ML estimates (not simulated directly)

1. tetragonal FePt(100) deposited on α-Co2Si(001): ML-r2SCAN+rVV10 work function difference (FePt minus Co2Si) -0.19 eV